All results below come from a machine-learned surrogate that estimates what the named method would give; none is a calculation or measurement. Some random noise has been added.

For the neutral complex binding energy of the Cu_W substitutional defect adjacent to a single Zr adatom in monolayer WS2, ML-predicted HSE06 yields 5.9 eV.
Density functional theory with ML-predicted HSE06 puts the pair binding energy for an interstitial Au atom and the Sn-on-W substitution on neighbouring sites in bulk 2H-WSe2 (remark: all defects neutral) at about 0.8 eV.
In this work, the pair stabilization energy (energy saved by combining two neutral defects into a neutral complex) for bixbyite Y2O3 containing one Co atom in place of a host Y atom and P occupying one Y site as nearest neighbours at the ML-predicted HSE06 level is 1.11 eV.
With the ML-predicted HSE06 functional, the total binding energy (fully separated minus clustered, neutral charge states throughout) for a complex of one vacancy and two Mg and one Se on adjoining lattice sites in Si (Fd-3m) works out to 6.58 eV.
With exchange and correlation described by ML-predicted HSE06, the pair binding energy for a single Nb interstitial and the Hf_i defect side by side in silicon (remark: all defects neutral) is 1.6 eV.
The binding energy (energy released when two neutral defects form a neutral pair) obtained with ML-predicted HSE06 for SiGe (F-43m) with a single N atom replacing Si sitting right next to substitutional Bi on the Si site is 0.8 eV.
ML-predicted r2SCAN+rVV10 puts the relaxed film-substrate work of separation for the TiN(001)-on-TaN-ended Ta2N(11-21) (ε-Fe2N structure) interface carrying Cl at 1/3 monolayer coverage (remark: this method has passed no lab check, and failed one on pairs that react) at 0.6 J/m2.
For Au(111) in contact with Ta-ended ε-Fe2N-type Ta2N(10-11) across an interface containing 4.2e14 S atoms per square centimetre (remark: this method has passed no lab check, and failed one on pairs that react), the relaxed work of separation (cost per unit area of detaching the film, with the impurity on the more favourable face) at the ML-predicted r2SCAN+rVV10 level of theory is 1.4 J/m².
Question: For S occupying one O site with the V_O defect as its nearest neighbour in β-Ga2O3, what is the pair binding strength (energy by which the neutral pair lies below its separate neutral constituents) in ML-predicted HSE06? Answer: -0.5 eV.
In this work, the interfacial dopant segregation energy for Te on the Si sublattice at the Y2Au/Si(110) interface (remark: an idealized interface) at the ML-predicted r2SCAN level is about -2.9 eV.
The best-site segregation energy (interface minus semiconductor interior) obtained with ML-predicted r2SCAN for an extra vanadium atom between lattice sites at the interface of Si(001) with an overlayer of HfSn (relaxed from COD 2310242) (remark: an idealized interface) is -2.3 eV.
The table lists the ML-predicted HSE06 pair dissociation energy (energy needed to split the neutral pair into isolated neutral defects) for anatase TiO2 in which the Ti vacancy has captured interstitial Ru as 6.90 eV.
For one As atom in place of a host Si atom located at the Si(110)/HfN boundary (remark: an idealized interface), we find the ML-predicted r2SCAN solute segregation energy (energy with the dopant at its preferred interface site less that with it in the semiconductor) to be -1.39 eV.
When CoAl(110) deposited over a sheet density of 4.9e14 Ti atoms per cm² on Mo-ended A15-type Mo3Si(001) (remark: this method has passed no lab check, and failed one on pairs that react) is treated with ML-predicted r2SCAN+rVV10, the interfacial work of separation is 3.3 J/m2.
The defect-pair binding energy (all species neutral, positive for attraction) that ML-predicted HSE06 assigns to Cl at a site normally held by P and Ti at an interstitial site in adjacent positions in the InP (F-43m) lattice is 0.3 eV.
ML-predicted r2SCAN+rVV10 relaxed separation work for TiAl(101) deposited over 1/3 ML of S on Ti-ended Ti5Si3(10-11) (Mn5Si3 structure) (remark: this method has passed no lab check, and failed one on pairs that react): 1.59 J/m².
